Output of a DFT surrogate for real and hypothetical materials

## Ca3Al2N4 in Pnnm, Ni_N center
ML-HSE results
remark: further charges may be stable
transition level above valence band (0/-1): 2.05 eV

## Sr2ZrO4 in P42/ncm
ML-B3LYP results
static dielectric constant: 24.5

## Sc6GaTe3S2 in C2/m
ML-r2SCAN+rVV10 results
remark: without LO-TO splitting
highest zone-center phonon: 312 cm-1

## NaScW2O8 in P3m1, V_W center, in the growth that favours it most
ML-r2SCAN with HSE06 band edges results
remark: further charges may be stable
formation energy with Fermi level in mid gap: 6.45 eV

## ZnGa2S4(100) on a K3AuO(110) substrate, lattice match 2
ML-r2SCAN+rVV10 with HSE06 band edges results
valence offset (film less substrate): -2.42 eV

## BiScO3/CaSnO3 heterojunction (substrate: LaScO3(001))
an ML model of a dielectric-dependent hybrid + spin-orbit coupling results
remark: this method failed a lab check
hole barrier from the first layer into the second: 1.46 eV

## Al0.5In0.5P/Ga0.125Al0.875As heterojunction (substrate: GaAs(110))
ML-HSE06 + spin-orbit coupling results
remark: this method failed a lab check
electron barrier from the first layer into the second: 0.07 eV

## I4/mmm VNi3(101) on Pm-3m YPt3(100)
ML-r2SCAN+rVV10 results
remark: this method failed a lab check
work of separation: 5.24 J/m²

## LaAuCuSi2 in I-4m2
ML-r²SCAN results
shear modulus: 65 GPa

## Ni2Si/AlGaN2(10-10) Schottky junction
ML-r2SCAN with HSE06 band edges results
remark: this method failed a lab check
electron barrier: 1.79 eV

## Ca3Zn2Ge3 in Cmcm
ML-r²SCAN results
resistivity at 300 K: 74 μΩ cm

## LiCuAl2 in Cmme, (001) surface
ML-r²SCAN results
work function: 3.47 eV